# A fitted model's guesses for materials that may not exist

- amorphous Sn72W15Zn13 oxide: ML-r2SCAN with HSE06's shift (remark: a learned potential made the glass; this method failed a lab check) estimated E_Tauc 3.07 eV
- melt-quenched amorphous La0.44Ti0.33Si0.23O1.78: ML-r2SCAN with HSE06's shift (remark: a learned potential made the glass; this method failed a lab check) estimated E_Tauc 4.60 eV
- interface between Zn and amorphous SiO2: ML-r²SCAN (remark: a learned potential made the glass) W_sep (unrelaxed) 0.21 J/m2
- melt-quenched amorphous Si0.6Ba0.28Li0.12OxNy (N/(N+O) = 0.54): ML-r²SCAN (remark: a learned potential made the glass) static k value 10.8
- Fe2Pt5Si(130) surface [No. 55]: ML-r²SCAN WF 5.13 eV
- Rb3ScTiH6O8 [P1], at 300 K: ML-r²SCAN isotopically pure lattice thermal conductivity 0.82 W/m-K
- P6/mmm NdGa2(10-12) on a Fd-3m Si(100) substrate: ML-r2SCAN+rVV10 (remark: this method failed a lab check) ideal work of separation (W_sep) 2.33 J/m2
- In0.75Ga0.25As0.4375P0.1875Sb0.375/In0.9375Al0.0625As on InP(001): ML-HSE06 + SOC (remark: this method failed a lab check) conduction band offset (second layer relative to the first layer) -0.25 eV